About these data: all values are estimated by a machine-learned model of the named method and are neither calculated nor measured. Some random noise has been added.

Going by ML-HSE06, the defect-pair binding energy for the Mg-on-Ge substitution paired with an interstitial Mn atom at nearest-neighbour distance in SiGe, ordered as zinc blende (the real alloy is random) (remark: all defects neutral) should be 2.0 eV.
Checked the ML-HSE06 neutral-pair binding energy (positive when the pair is more stable than its separate neutral parts) for the Cu interstitial as a nearest neighbour of one Zn atom in an interstitial position in Si and got 0.5 eV.
The neutral-interstitial binding energy for Nb at an interstitial site trapped by a vacancy whose nearest neighbours include two N in germanium, according to ML-HSE06, is 4.57 eV.
With ML-HSE06, the attachment energy (one extra neutral interstitial joining a neutral cluster, positive if bound) for the Cl_i defect added to a single S3V defect in Si is 4.06 eV.
